ML estimates for real and hypothetical materials (not calculations):

Crystal	Space group	Case	Functional	Remark	Result
Cd3ZnTe4	I-42m	Li on Zn's site	ML-r2SCAN+rVV10 with HSE06 band edges	further charges may be stable	transition level above valence band (0/-1) 0.04 eV
MnF2(100)/NdOBr(001), lattice match 2	-	-	ML-r2SCAN+rVV10 with HSE06 band edges	4f levels left out	valence offset (film less substrate) 0.28 eV
Rb4U3Zn4O17	Cm, No. 8	-	ML-r2SCAN+U	-	electron effective mass 24.7 electron masses
Ca5Pd2Ga	I4/mcm, No. 140	-	ML-r²SCAN	-	phonon-limited resistivity at 300 K 40.3 μΩ cm
Mg3H2O2	R-3m, No. 166	-	ML-r2SCAN+rVV10	-	formation energy -1.82 eV per atom
ordered Ba0.5Sr0.5MgSeS	C2, No. 5	-	ML-r2SCAN and r2SCAN+rVV10	-	electronic permittivity 4.60
Ti2VSi2	P4/mbm, No. 127	-	ML-GGA-PBEsol	-	predicted band gap 0.00 eV
P42/mmc PtS(101) on P63/mmc MoSe2(0001)	-	-	ML-r2SCAN+rVV10 with HSE06 band edges	-	valence offset (film less substrate) -0.05 eV
MgFe24Ni6Ge3B	P1, No. 1	-	ML-r²SCAN	-	predicted band gap 0.00 eV
Bi2Si3O9	P63/m, No. 176	Ni-on-Si substitution, growth conditions giving the lowest defect formation energy	ML-r2SCAN with HSE06 band edges	further charges may be stable	formation energy with Fermi level in mid gap 1.34 eV
NiF2(100) covered by In(101)	-	-	ML-r2SCAN+rVV10	this method failed a lab check	work of separation 0.52 J/m²
Zr7Sc3V2AuC10	P1, No. 1	-	ML-r²SCAN	-	bulk modulus 179 GPa